{"compound": "Ta₂CSb₂", "space_group": "R3̄m", "method": "ML-r2SCAN+rVV10", "electronic density of states N(E_F) with SO coupling [per eV per atom]": 0.399}
{"compound": "Sc₃Zn₂Al", "space_group": "Cmmm", "method": "ML-r2SCAN meta-GGA", "electronic density of states N(E_F) with SO coupling [per eV per atom]": 0.72}